Estimates for ideal, clean interfaces

Formula	Method	Remark	Result
Cd (0001) (P6_3/mmc)/Co (10-11) (P6_3/mmc) interface	estimated r2SCAN+rVV10	-	ideal work of separation (W_sep) 2.2 J/m²
ZnS (100) (F-43m)/MgGeN2 (010) (Pna2_1) interface	estimated r2SCAN+rVV10	-	ideal work of separation (W_sep) 1.7 J/m²
Be (10-10) (P6_3/mmc)/InBi (102) (P4/nmm) interface	estimated r2SCAN+rVV10	-	ideal work of separation (W_sep) 1.2 J/m²
Mn5Ge3 (10-10) (P6_3/mcm)/PbSe (110) (Fm-3m) interface	estimated r2SCAN+rVV10	this method failed a lab check: work of separation	ideal work of separation (W_sep) 1 J/m²
P3121 BeF2(10-10) on P63mc GaN(10-10)	estimated r2SCAN+rVV10	-	ideal work of separation (W_sep) 1.6 J/m²
Mo3Te4 (11-20) (R-3)/VB2 (10-11) (P6/mmm) interface	estimated r2SCAN+rVV10	-	ideal work of separation (W_sep) 0.7 J/m²
NbIr (110) (P4/mmm)/Ga4GeO8 (20-1) (C2/m) interface	estimated r2SCAN+rVV10	this method failed a lab check: work of separation	ideal work of separation (W_sep) 1.4 J/m²
Pb (100) (Fm-3m)/CdSe (10-10) (P6_3mc) interface	estimated r2SCAN+rVV10	this method failed a lab check: work of separation	ideal work of separation (W_sep) 0.5 J/m²
HoNiSb (110) (F-43m)/LaGaO3 (100) (Pnma) interface	estimated r2SCAN+rVV10	-	ideal work of separation (W_sep) 1.5 J/m²
Po (100) (Pm-3m)/BaMg2Sb2 (10-11) (P-3m1) interface	estimated r2SCAN+rVV10	this method failed a lab check: work of separation	ideal work of separation (W_sep) 0.6 J/m²
P42/mnm CoGa3(111) on P63/mmc Al5C3N(0001)	estimated r2SCAN+rVV10	this method failed a lab check: work of separation	ideal work of separation (W_sep) 1.2 J/m²
Pm-3m ZrRu(100) on Fm-3m PbTe(100)	estimated r2SCAN+rVV10	this method failed a lab check: work of separation	ideal work of separation (W_sep) 2.6 J/m²
Cu3NbS4 (100) (P-43m)/Cu2ZnGeSe4 (001) (I-42m) interface	estimated r2SCAN+rVV10	-	ideal work of separation (W_sep) 1 J/m²
I-42m Cu2CdSnS4(001) on P-43m Cu3TaSe4(100)	estimated r2SCAN+rVV10	-	ideal work of separation (W_sep) 0.7 J/m²
TiAlN2 (001) (P4/mmm) [rock salt (100)]/Na2HgO2 (001) (I4/mmm) interface	estimated r2SCAN+rVV10	this method failed a lab check: work of separation	ideal work of separation (W_sep) 0.9 J/m²
Zn (0001)/MgB-terminated aluminium diboride-structured MgB2 (10−14) interface	estimated r2SCAN+rVV10	this method has passed no lab check, and failed one on pairs that react	separation work 1.7 J/m²
Nb3B2 (110) (P4/mbm)/K2S (110) (Fm-3m) interface	estimated r2SCAN+rVV10	this method failed a lab check: work of separation	ideal work of separation (W_sep) 1.1 J/m²
Mg2NF (100) (I4_1/amd)/CaS (100) (Fm-3m) interface	estimated r2SCAN+rVV10	-	ideal work of separation (W_sep) 0.6 J/m²
PdSb2 (110) (Pa-3)/Nb4O5 (100) (P4_2/nmc) interface	estimated r2SCAN+rVV10	-	ideal work of separation (W_sep) 2.6 J/m²
Sc2C (0001) (P-3m1)/Hf (10-11) (P6_3/mmc) interface	estimated r2SCAN+rVV10	-	ideal work of separation (W_sep) 3 J/m²
PdGa (110) (P2_13)/NbC (100) (Fm-3m) interface	estimated r2SCAN+rVV10	-	ideal work of separation (W_sep) 1.9 J/m²
Pnma BaCO3(100) on Pnma GdAlO3(110)	estimated r2SCAN+rVV10	-	ideal work of separation (W_sep) 1.4 J/m²
CuAlO2 (10-10) (P6_3/mmc)/LaCuOS (001) (P4/nmm) interface	estimated r2SCAN+rVV10	-	ideal work of separation (W_sep) 0.7 J/m²
NbAs (101) (I4_1md)/SrZrO3 (110) (Pm-3m) interface	estimated r2SCAN+rVV10	this method failed a lab check: work of separation	ideal work of separation (W_sep) 2 J/m²